These calculated values have been blurred a little, so none is exact

Task: estimate the approximate HSE06 result for Sc on Hf's site next to Ti on Hf's site in baddeleyite-type HfO2 (remark: the host may rearrange around Sc_Hf–Ti_Hf(+1)).
Answer: (+2/+1) level measured from the valence band maximum 0.01 eV

Task: estimate the approximate HSE06 result for a tellurium atom occupying a silicon site next to a vacant silicon site in diamond cubic Si (Fd-3m) (remark: at or just beyond a band edge in HSE06).
Answer: transition level above valence band (+2/+1) 0 eV

Q: What does approximate HSE06 give for a vacancy on the O sublattice with the Cl_O substitutional defect as its nearest neighbour in alpha-Al2O3 (R-3c) (remark: the host may rearrange around Cl_O–v_O(-1))?
A: The transition level above valence band (0/-1) is 6.76 eV.

Task: estimate the approximate HSE06 result for the F interstitial as a nearest neighbour of substitutional Al on the Si site in 4H-SiC.
Answer: position of the 0/-2 level above the VBM 1.44 eV

Q: What does approximate HSE06 give for C on Ga's site next to C on Ga's site in α-GaN?
A: The +2/+1 charge-state transition energy above the VBM is 1.82 eV.

Task: estimate the approximate HSE06 result for the 1NN complex of the O-on-N substitution with Ti at a site normally held by Al in wurtzite AlN.
Answer: ε(0/-1) − E_V 4.97 eV

Task: estimate the approximate HSE06 result for Zn replacing an In atom in bixbyite In2O3.
Answer: thermodynamic charge transition level (0/-1) from the valence band 0.24 eV

Q: What does approximate HSE06 give for the 1NN complex of Ca at a site normally held by Zr with interstitial H in monoclinic ZrO2?
A: The thermodynamic -1/-3 level above the valence band is 4.5 eV.

Q: What does approximate HSE06 give for one N atom in place of a host O atom adjacent to Mg substituting for Zn in crystalline InGaZnO4, with Ga and Zn ordered in rows?
A: The transition level above valence band (0/-1) is 2.28 eV.